| Crystal | Method | Schottky barrier height for electrons [eV] |
|---|---|---|
| Ru(0001) on an orthorhombic perovskite-structured NaTaO3(010) substrate | ML-r2SCAN+rVV10 with HSE06 band edges | 0.47 |
| Ga(010) on a SiC(10−10) (4H type) substrate | ML-r2SCAN+rVV10 with HSE06 band edges | 1.64 |
| Y(0001) on a Si3N4(10−10) (α-silicon nitride type) substrate | ML-r2SCAN+rVV10 with HSE06 band edges | 3.28 |
| Ni(001) on a rhombohedral oxyfluoride-structured YOF(0001) substrate | ML-r2SCAN+rVV10 with HSE06 band edges | 2.98 |
| Mo(110) on a Hf-terminated orthorhombic perovskite-structured SrHfO3(101) substrate | ML-r2SCAN+rVV10 with HSE06 band edges | 2.08 |
| Rh(111) on a SiC(11−20) (4H type) substrate | ML-r2SCAN+rVV10 with HSE06 band edges | 1.76 |
| Pd(111) on a C(001) (diamond type) substrate | ML-r2SCAN+rVV10 with HSE06 band edges | 4.44 |
| Re(0001) on a lithiophosphate-structured Li3PO4(010) substrate | ML-r2SCAN+rVV10 with HSE06 band edges | 4.08 |
| Co(0001) on a M′-fergusonite-structured YTaO4(010) substrate | ML-r2SCAN+rVV10 with HSE06 band edges | 1.20 |
| Pt(111) on GeO2(110) (rutile structure) | ML-r2SCAN+rVV10 with HSE06 band edges | 0.97 |
| Ru(0001) on Sb2O3(100) (valentinite structure) | ML-r2SCAN+rVV10 with HSE06 band edges | 1.24 |
| Au(001) on Nb2O5(110) (B-type pentoxide structure) | ML-r2SCAN+rVV10 with HSE06 band edges | 1.76 |
| Ta(110) on a rock salt-structured NaF(110) substrate | ML-r2SCAN+rVV10 with HSE06 band edges | 1.91 |
| RuAl(110) on a sinoite-structured Si2N2O(110) substrate | ML-r2SCAN+rVV10 with HSE06 band edges | 4.14 |
| TiAl(101) on a fluorite-structured ThO2(111) substrate | ML-r2SCAN+rVV10 with HSE06 band edges | 1.70 |
| AgMg(110) on an Al2O3(11−20) (corundum type) substrate | ML-r2SCAN+rVV10 with HSE06 band edges | 2.78 |
| CuAu(101) on an andalusite-structured Al2SiO5(101) substrate | ML-r2SCAN+rVV10 with HSE06 band edges | 3.15 |
| Cu(001) on a Sn-terminated orthorhombic perovskite-structured CaSnO3(010) substrate | ML-r2SCAN+rVV10 with HSE06 band edges | 1.37 |
| Cu(001) on a ZrO2(110) (polar orthorhombic hafnia type) substrate | ML-r2SCAN+rVV10 with HSE06 band edges | 2.14 |
| Cr(110) on a lithium niobate-structured LiTaO3(10−10) substrate | ML-r2SCAN+rVV10 with HSE06 band edges | 0.82 |
| Nb(110) on YAlO3(001) (orthorhombic perovskite structure) | ML-r2SCAN+rVV10 with HSE06 band edges | 2.83 |
| Pt3Sn(111) on a Hf-terminated orthorhombic perovskite-structured SrHfO3(101) substrate | ML-r2SCAN+rVV10 with HSE06 band edges | 3.24 |
| Tl(0001) on an orthorhombic perovskite-structured CaZrO3(001) substrate | ML-r2SCAN+rVV10 with HSE06 band edges | 1.81 |
| Co(0001) on a rock salt-structured LiCl(110) substrate | ML-r2SCAN+rVV10 with HSE06 band edges | 3.67 |
| CoAl(110) on a SiO2(0001) (quartz type) substrate | ML-r2SCAN+rVV10 with HSE06 band edges | 2.91 |
| Os(0001) on a valentinite-structured Sb2O3(100) substrate | ML-r2SCAN+rVV10 with HSE06 band edges | 1.35 |
| Sb(0001) on a Si-terminated X1 oxyorthosilicate-structured La2SiO5(010) substrate | ML-r2SCAN+rVV10 with HSE06 band edges | 2.84 |
| Co(0001) on a Hf-terminated orthorhombic perovskite-structured SrHfO3(101) substrate | ML-r2SCAN+rVV10 with HSE06 band edges | 2.73 |
| CuZn(110) on a sinoite-structured Si2N2O(110) substrate | ML-r2SCAN+rVV10 with HSE06 band edges | 4.17 |
| Ir(001) on an olivine-structured BeAl2O4(101) substrate | ML-r2SCAN+rVV10 with HSE06 band edges | 4.94 |
| Ta(110) on a rock salt-structured MgO(110) substrate | ML-r2SCAN+rVV10 with HSE06 band edges | 2.35 |
| Ba(110) on a Sr-terminated orthorhombic perovskite-structured SrHfO3(101) substrate | ML-r2SCAN+rVV10 with HSE06 band edges | 1.21 |